In place of calculations or measurements, all entries below give a machine-learned model's estimate of what the named method would yield. Some random noise has been added.

The ML-hybrid DFT (HSE06) prediction for the binding energy (positive if they attract) (between neutral defects) of interstitial C next to interstitial Nb in zinc-blende SiGe (F-43m, an ordered alloy) is about 1.3 eV.
Using ML-hybrid DFT (HSE06), we find that the E_bind (neutral defects, > 0 is attractive) for Cd on B's site next to interstitial Al in BN (F-43m) is 5.4 eV.
As for Bi(0001) on TiSi2(010) (C49 structure) with an amount of nitrogen equivalent to 1.43 ML where the two meet (remark: not checked against measurements), the film-substrate work of separation (including relaxation, with the impurity remaining on the surface where it is more stable) with ML-DFT (r2SCAN) comes out at 0.6 J m⁻².
Estimated segregation energy (final minus initial energy as the dopant leaves the semiconductor interior for the best interface site) for an interface between ZrNi2Ga (relaxed from COD 1522464) and SiGe(001) containing the niobium interstitial (remark: an idealized interface) (ML-DFT (r2SCAN)): -3.1 eV.
